Rough figures, taken from calculations and perturbed at random

{"compound": "4H-carborundum", "system": "As substitutional on Si neighboring a S substitutional on C (AsSi–SC)", "method": "approximate HSE", "(+2/+1) level relative to the valence band maximum [eV]": 1.29}
{"compound": "monoclinic hafnium dioxide", "space_group": "P2₁/c, #14", "system": "Ba substitutional on Hf neighboring Cu in an interstitial position (Ba_Hf–Cuᵢ)", "method": "approximate HSE", "(-1/-3) level relative to the valence band maximum [eV]": 4.64}